Neural-network predictions for real and hypothetical materials (not first-principles results):

ML-r2SCAN meta-GGA gives BiGaO3 [P213] a mean atomic volume of 13.8 Å³/atom.
ML-HSE06 hybrid DFT predicts that Cu3NiS4 [P3m1] has a mean atomic volume of 16.9 Å³/atom.
ML-r2SCAN meta-GGA gives Ca4SnTe2S3 [R3, no. 146] a mean atomic volume of 27.6 Å³/atom.
ML-r2SCAN+rVV10 gives K2Ca3Cl8 [C2/m] a mean atomic volume of 30.8 Å³/atom.